Estimates, from a fitted model

For each compound: ML-estimated lattice thermal conductivity [W/(m K)]; ML-estimated Debye temperature Θ_D [K]; ML-estimated melting temperature [K]
Sn2TeRu = 2.37, 234, 1267
BaBe3AgSb3 = 3.44, 282, 1342
As2Cd2Fe = 1.89, 211, 1058
Bi4TeSe3I4 = 0.75, 129, 799
BiP = 3.56, 184, 775
SeZrSn2 = 3.68, 260, 1402
Eu4.3Ru9.7P7 = 6.6, 295, 1716
Eu0.96Ru2.8Fe1.2Sb11.94 = 1.66, 265, 1247
TiTeS = 3.72, 234, 1381
Tl2NbLiS4 = 0.68, 159, 965
LaSiTe3 = 1.08, 176, 1310
SrRu2Sb2 = 3.57, 238, 1682
monoclinic Mn(AgTe2)2 (C2/m) = 0.77, 130, 791
Ag0.6InZn0.4Se2 = 1.07, 190, 1199
Sb2TeI = 0.76, 150, 756